Rough figures, taken from calculations and perturbed at random.

Next is silicon contacted by amorphous Ti0.50Si0.50 (sample 7) with Ga in place of Si at site 1 of plane 3 (4 neighboring Si atoms), where approximate HSE06 with spin–orbit coupling puts the change in n-type Schottky barrier height at about 0.45 eV.
Checked the approximate r2SCAN (VASP, relaxed) change in n-type Schottky barrier height for Si0.5Ge0.5 contacted by an amorphous Ti0.62(Si,Ge)0.38 film containing arsenic on germanium site 2 (adjacent to 4 Ti, 1 Ge and 1 Si, sample 2) and got about -0.1 eV.
The approximate r2SCAN (VASP, unrelaxed, k points: 4) prediction for the change in n-type Schottky barrier height of P-doped a-Ti0.50Si0.50/Si contact sample 26 (dopant on Si site 2, layer 2, coordination: 1 Ti + 4 Si) is about -0.20 eV.
Q: What is the approximate HSE06 with spin–orbit coupling change in n-type Schottky barrier height for Al-doped a-Ti0.50Si0.50/Si contact sample 6 (dopant on Si site 3, layer 1, coordination: 4 Ti + 2 Si)? A: about -0.01 eV.
Checked the approximate HSE06 with spin–orbit coupling change in n-type Schottky barrier height for As in a void on the film side of the a-Ti0.62Si0.38/Si interface (sample 2, site 1, coordinated by 3 Ti and 3 Si) and got about 0.11 eV.
Applied to an amorphous Ti0.33(Si,Ge)0.67 contact on Si0.5Ge0.5 (sample 4) with the Ge atom at site 4 of layer 3 (coordinated to 1 Ti, 1 Ge and 3 Si) replaced by As, approximate HSE06 with spin–orbit coupling gives the change in n-type Schottky barrier height as about -0.26 eV.
Result for Sb in a void on the film side of the a-Ti0.50Si0.50/Si interface (sample 4, site 1, coordinated by 2 Ti and 8 Si), approximate r2SCAN (VASP, relaxed, spin orbit: False) level, change in n-type Schottky barrier height: 0.0 eV.
The approximate r2SCAN (Ansatz, unrelaxed, spin orbit: False) value of the change in n-type Schottky barrier height for B-doped a-Hf0.50Si0.50/Si contact sample 4 (dopant on Si site 2, layer 1, coordination: 1 Hf + 3 Si) is about 0.2 eV.
In the case of Sb in a void on the film side of the a-Ti0.50Si0.50/Si interface (sample 23, site 1, coordinated by 4 Ti and 5 Si), the change in n-type Schottky barrier height from approximate r2SCAN (VASP, relaxed, k points: 4, spin orbit: False) is about -0.12 eV.
Modelling an amorphous Ti0.50Si0.50 contact on Si (wide sample 8) with B in place of the Si atom at site 3 in the film (adjacent to 6 Ti and 1 Si) with approximate HSE06 with spin–orbit coupling, one finds that the change in n-type Schottky barrier height is about 0.07 eV.
Within the approximate r2SCAN (VASP, unrelaxed, k points: 4) approximation, the change in n-type Schottky barrier height for P-doped a-Ni0.50Si0.50/Si contact sample 2 (dopant on Si site 3, layer 1, coordination: 2 Ni + 2 Si) takes the value -0.46 eV.
If approximate r2SCAN (VASP, relaxed, spin orbit: False) is used for Sn_Si in the film at the a-Ti0.50Si0.50/Si interface (sample 8, site 5, neighbors: 6 Ti, 2 Si), the resulting change in n-type Schottky barrier height is about 0.0 eV.
Our approximate HSE06 with spin–orbit coupling estimate of the change in n-type Schottky barrier height for germanium contacted by amorphous Ti0.50Ge0.50 (sample 2) with Sn in place of Ge at site 1 of plane 3 (4 neighboring Ge atoms) is about 0.0 eV.
